Estimates for ideal, clean interfaces

estimated r²SCAN+rVV10 run on P63/mmc Ti2AlC(0001) on R-3m KErTe2(10-14) (remark: this method failed a lab check: work of separation) finished: interfacial work of separation = 1.69 J m-2
estimated r²SCAN+rVV10 run on film of CuAl2 (110) on Hf (10-10) finished: interfacial work of separation = 3.34 J m-2
estimated r²SCAN+rVV10 run on film of FeNi (101) on SrAu2O4 (110) (remark: this method failed a lab check: work of separation) finished: interfacial work of separation = 3.93 J m-2
estimated r²SCAN+rVV10 run on film of bcc W (110) on hexagonal MoS2 (0001) (remark: this method failed a lab check: work of separation) finished: interfacial work of separation = 1.45 J m-2
estimated r²SCAN+rVV10 run on film of ZrRh3 (100) on Bi2S3 (100) (remark: this method failed a lab check: work of separation) finished: interfacial work of separation = 2.48 J m-2
estimated r²SCAN+rVV10 run on film of HfIr3 (111) on Ta (110) finished: interfacial work of separation = 5.73 J m-2
estimated r²SCAN+rVV10 run on R-3 CaSnO3(10-14) on R-3m Ba3V2O8(01-12) finished: interfacial work of separation = 1.04 J m-2
estimated r²SCAN+rVV10 run on P4/mmm CoPt(101) on Pmc21 AlInN2(110) [wurtzite (10-10)] (remark: this method failed a lab check: work of separation) finished: interfacial work of separation = 1.85 J m-2
estimated r²SCAN+rVV10 run on P63/mmc Cd(10-10) on Fm-3m LiI(110) (remark: this method failed a lab check: work of separation) finished: interfacial work of separation = 0.28 J m-2
estimated r²SCAN+rVV10 run on film of VFeSb (110) on KMgF3 (100) finished: interfacial work of separation = 0.54 J m-2
estimated r²SCAN+rVV10 run on film of LiGa (111) on SrMg2As2 (0001) (remark: this method failed a lab check: work of separation) finished: interfacial work of separation = 1.27 J m-2
estimated r²SCAN+rVV10 run on film of Cu2CdGeSe4 (103) on K2SO4 (100) finished: interfacial work of separation = 0.33 J m-2